cubic MgFe2O4 in Fd-3m, neutral Fe-site vacancy, Fe-rich growth conditions by ML-r2SCAN+U → energy of formation 7.18 eV
Au in Fm-3m, dilute W solute by ML-r2SCAN meta-GGA → ΔH_sol (elemental solute reference) 2.44 eV
Zr2Au in I4/mmm, (110) surface by ML-r2SCAN meta-GGA → γ_surf 1.72 J/m2
monolayer BiOI on Ag(111) by ML-r2SCAN+rVV10 with HSE06 band edges (remark: this method failed a lab check) → E_c − E_F at the interface -0.57 eV
orthorhombic CaWO4 in Pmma by ML-G0W0 with spin-orbit coupling → estimated energy band gap 4.80 eV
tetragonal Ti2Nb2SiSnC6 in P4/mmm by ML-r2SCAN meta-GGA → elastic shear modulus 153 GPa
monoclinic In3CoAg4O8 in Cm by ML-HSE06 hybrid DFT → ion-clamped dielectric constant 5.16
monoclinic Ba2Zn(OH)6 in P2_1/c by ML-r2SCAN+U and HSE06 → static dielectric constant κ 13.8
monoclinic Cu2In2SeS3 in C2, Sb substitutional on Se, optimal growth conditions for forming the defect by ML-r2SCAN with HSE06 band edges (remark: further charges may be stable) → defect formation energy E^f for a mid-gap Fermi level 1.20 eV
(114) tetragonal La2MgRh3Ge4 surface in P-4m2 by ML-r2SCAN meta-GGA → vacuum work function 3.81 eV
orthorhombic Ba2Sc2O5 in Pbam by ML-r2SCAN meta-GGA → Tr(κ_L)/3 of the isotopically pure material at 300 K (BTE, r2SCAN functional) 4.1 W m-1 K-1
film of trigonal Ba3MgNb2O9(0001) on tetragonal La2O2Te(101), fit 2 by ML-r2SCAN+rVV10 with HSE06 band edges → valence-band offset (Ba3MgNb2O9 minus La2O2Te) -2.57 eV
melt-quenched amorphous Si-La-O (cation ratio Si:La = 58:42) by ML-r2SCAN meta-GGA (remark: a learned potential made the glass) → ΔE_f -3.29 eV atom⁻¹
Fr2RbEuF6 in Fm-3m by ML-r2SCAN meta-GGA → hole eff. mass 19.1 m_0
Im-3m Cr(110) on P-3m1 Zr5Te6(11-20) by ML-r2SCAN+rVV10 (remark: this method failed a lab check) → work of interfacial separation 2.65 J/m2
Sc4AsPS2 in P2/m by ML-r2SCAN meta-GGA → elastic shear modulus 68 GPa